According to ML-r2SCAN, Sc4Al4Ir3Pd12Ru in P1, triclinic has a hyperbolic window width of 0.00 eV.
According to ML-r2SCAN, Sr2Pt3CuAl4 in P-4m2, tetragonal has a cohesive energy per atom with spin-orbit coupling (SOC) of 4.6 eV per atom.